Within ML-r2SCAN with HSE06 band edges, a europium-on-aluminum substitution in AlBa<sub>2</sub>SbO<sub>6</sub> [Fm-3m] (remark: further charges may be stable) is found to have a transition level below conduction band (+1/0) of 2.70 eV.

Ni on Sc's site in ScAs [F-43m] was studied in ML-r2SCAN with HSE06 band edges (remark: further charges may be stable), where its transition level below conduction band (+1/0) equals 1.98 eV.